Estimates, from a fitted model

# ML-estimated E_g [eV]; ML-estimated Young's modulus [GPa]
Mo0.69W0.31S0.28Se1.72 = 1.6 90
HfSe1.36S0.64 (P-3m1) = 1.4 62
LiSbSe1.9S0.1 = 0.8 37
Na2BeSnO4 = 4.1 120
LiCu3Ti0.98Sn0.02Te4 = 1.3 43
CdNbSe3 = 0.9 59
CsMg8VP4Cl9 = 2.2 55
ReGa0.9Al0.1Si = 0.54 350